Estimated by a model fitted to DFT

Task: estimate the ML-predicted r²SCAN+rVV10 result for V$_5$Si$_3$(110) (I4/mcm) on DyH$_2$(111) (Fm-3m).
Answer: work of separation 2.46 J/m²

Q: What does ML-predicted r²SCAN+rVV10 give for PdAs$_2$(110) (Pa-3) on MgB$_2$(10-11) (P6/mmm)?
A: The work of separation is 1.84 J/m².

Task: estimate the ML-predicted r²SCAN+rVV10 result for the rock salt-type NbC(001)–Pd(111) interface (remark: this method has passed no lab check, and failed one on pairs that react).
Answer: work of separation 3.18 J/m²

Q: What does ML-predicted r²SCAN+rVV10 give for Li(110) (Im-3m) on Pt$_2$B(0001) (P6$_3$/mmc)?
A: The work of separation is 2.85 J/m².

Q: What does ML-predicted r²SCAN+rVV10 give for CoPt(101) (P4/mmm) on W$_2$C(010) (Pbcn)?
A: The work of separation is 4.8 J/m².

Q: What does ML-predicted r²SCAN+rVV10 give for Sr(001) on CaTiO3(100) (orthorhombic perovskite structure) (remark: this method failed a lab check: a work of adhesion's change between two substrates)?
A: The work of separation is 0.97 J/m².

Task: estimate the ML-predicted r²SCAN+rVV10 result for Mo$_3$Ge(100) (Pm-3n) on RuGe(110) (P2$_1$3) (remark: this method failed a lab check: work of separation).
Answer: work of separation 3.78 J/m²

Q: What does ML-predicted r²SCAN+rVV10 give for IrO$_2$(110) (P4$_2$/mnm) on Co(10-10) (P6$_3$/mmc)?
A: The work of separation is 2.68 J/m².

Q: What does ML-predicted r²SCAN+rVV10 give for HfRu(110) (Pm-3m) on Sr$_3$BiN(110) (Pm-3m) (remark: this method failed a lab check: work of separation)?
A: The work of separation is 1.03 J/m².

Q: What does ML-predicted r²SCAN+rVV10 give for MoB$_2$(10-14) (R-3m) on WB$_2$(10-12) (P6$_3$/mmc)?
A: The work of separation is 4.56 J/m².

Q: What does ML-predicted r²SCAN+rVV10 give for Hf(0001) on Zr-ended ZrB2(0001) (aluminium diboride structure) (remark: this method has passed no lab check, and failed one on pairs that react)?
A: The work of separation is 3.91 J/m².

Q: What does ML-predicted r²SCAN+rVV10 give for W$_2$B(001) (I4/mcm) on Co$_2$FeSi(100) (Fm-3m)?
A: The work of separation is 6.37 J/m².

Q: What does ML-predicted r²SCAN+rVV10 give for Nb(111) (Im-3m) on Ir(110) (Fm-3m)?
A: The work of separation is 6.16 J/m².

Task: estimate the ML-predicted r²SCAN+rVV10 result for Be(10-10) (P6$_3$/mmc) on InBi(001) (P4/nmm).
Answer: work of separation 0.83 J/m²

Task: estimate the ML-predicted r²SCAN+rVV10 result for MoSi$_2$(001) (I4/mmm) on RbCl(100) (Fm-3m) (remark: this method failed a lab check: work of separation).
Answer: work of separation 0.39 J/m²

Q: What does ML-predicted r²SCAN+rVV10 give for Pbcm PbO(100) on Cmc21 Mg2PN3(100)?
A: The work of separation is 0.56 J/m².